formula	space group	theory	predicted smallest direct gap [eV]
SrScTi3BO10	Cmcm	ML-HSE06	4.22
FeAlCO	P63mc	ML-GW (G0W0@r²SCAN)	1.49
In2SnO4	Pbca, #61	ML-r²SCAN+rVV10	1.55
RbAtIBr	P4mm, #99	ML-r²SCAN+rVV10	1.88
Pd3Mo2O9	P63/mmc, #194	ML-r²SCAN+U	1.44
KSrPSO7	Pbcm, #57	ML-HSE06	7.10
Cs2RbYCl6	Fm-3m	ML-HSE06	6.61
Rb2InAlSe2S2	P1, #1	ML-HSE06	3.48
Rb4B9Se9	P-1, #2	ML-r²SCAN+rVV10	2.83
BeZr2O5	P21/c	ML-HSE06	5.49
C11H24BrClO2	P-1, #2	ML-HSE06	6.32
Na4In3Ga9Te20	Pm-3n	ML-r²SCAN+rVV10	0.95
HgZn2Te2Se	Cmc21	ML-r²SCAN+rVV10	0.94
SrMgFe4O8	P-31m, #162	ML-HSE06	4.41
FeSc3O6	Ia-3, #206	ML-r²SCAN+U	2.75
RbCuBr2	Pnnm	ML-HSE06	3.43